1. Sc2GeS5 (Imm2): ML-r²SCAN+rVV10 estimated E_gap 1.46 eV
2. Ag2Si2O5 (Ccc2): ML-r2SCAN estimated E_gap 1.66 eV
3. Cs2SeI2Cl4 (I4/m): ML-r²SCAN+rVV10 estimated E_gap 1.77 eV
4. Sc3GeN2 (P63/mmc): ML-r²SCAN+rVV10 estimated E_gap 0.00 eV
5. Mo6Mn5Ga (P21/c): ML-r2SCAN estimated E_gap 0.00 eV
6. Sc9Nb3Tl2Mo12 (Cmmm): ML-r2SCAN estimated E_gap 0.00 eV
7. MgB2O4 (Fdd2): ML-r2SCAN estimated E_gap 6.78 eV
8. LiTmZrSe4 (P4122): ML-r2SCAN (remark: 4f levels left out) estimated E_gap 1.39 eV
9. CrSnS3 (R-3): ML-r²SCAN+rVV10 estimated E_gap 0.50 eV
10. K2TlCl3 (Immm): ML-r²SCAN+rVV10 estimated E_gap 4.13 eV
11. KAcS2 (R-3m): ML-r²SCAN+rVV10 estimated E_gap 3.16 eV
12. Ac2SnTe (I41/amd): ML-r2SCAN estimated E_gap 0.00 eV